Machine-learning estimates for materials that may not exist (not simulated directly)

bilayer NbOsTe4 was studied in ML-r²SCAN+rVV10 (remark: this method failed a lab check), where its work of separation equals 0.37 J/m^2.
Within an ML model of a dielectric-dependent hybrid+SOC, the β-(AlxGa1−x)2O3 (x = 0.375)/β-Sc1.25In0.25Y0.5O3 heterojunction, coherently strained to (010)-oriented β-Lu2O3 (remark: this method failed a lab check) is found to have a band offset CBM(β-Sc1.25In0.25Y0.5O3) − CBM(β-Al0.75Ga1.25O3) of 1.0 eV.
Within ML-DFT (r2SCAN), PaGe3 (P-6m2) is found to have an ωp of 4.4 eV.
Pd6Bi19Ni3 (C2/m) was studied in ML-r²SCAN+rVV10, where its E_form equals -0.1 eV per atom.
Within ML-HSE06+SOC, the InxAl1−xP (x = 0.125)/AlxGa1−xSb (x = 0.1875) heterojunction, coherently strained to (001)-oriented In0.5Ga0.5As (remark: this method failed a lab check) is found to have a band offset CBM(Al0.1875Ga0.8125Sb) − CBM(In0.125Al0.875P) of 0.6 eV.
Within ML-r²SCAN, from the Fermi surface, Ca2SnN (P21/m) is found to have an average plasma frequency ωp of 3.4 eV.
rhombohedral LaAlO3(11-20) with a cubic FeNi3(100) overlayer was studied in ML-r²SCAN+rVV10 (remark: this method failed a lab check), where its work of separation equals 1.7 J/m^2.
Within ML-DFT (r2SCAN), non-crystalline 71.8ZrO2-17.6Ta2O5-10.6TiO2 (mol%) (remark: a learned potential made the glass) is found to have a static dielectric constant of 23.
TlCoO4H2 (100) (Pc) (from the bulk band edges) was studied in ML-r²SCAN+rVV10, where its ionization potential equals 6.4 eV.
BaCu4P10 (R3m) was studied in ML-DFT (r2SCAN), where its static dielectric constant equals 15.
GeSi2O2 (P222_1) was studied in ML-hybrid DFT (HSE06), where its predicted band gap equals 1.4 eV.
Within ML-DFT (r2SCAN), DyOF (Pnma) (at 300 K) is found to have an isotopically pure κph of 5 W/mK.
Within ML-DFT (r2SCAN), PdNi2Al9Sr3 (P4/nmm) is found to have a bulk elastic modulus of 67 GPa.
MoCu3O6 (P2) was studied in ML-hybrid DFT (HSE06), where its ion-clamped dielectric constant equals 5.2.
Within ML-DFT (r2SCAN), the largely disordered PtTl/a-Al2O3 interface, with 7 O/nm² at the interface (remark: a learned potential made the glass; this method failed a lab check) is found to have a WF_eff of 5.6 eV.
La3CO2 (Fddd) was studied in ML-DFT (r2SCAN), where its modulus of rigidity (G) equals 64 GPa.